Predictions of a model fitted to DFT for possibly hypothetical materials:

1. elpasolite BiKCs2F6: ML-DFT-r2SCAN static dielectric constant 9.7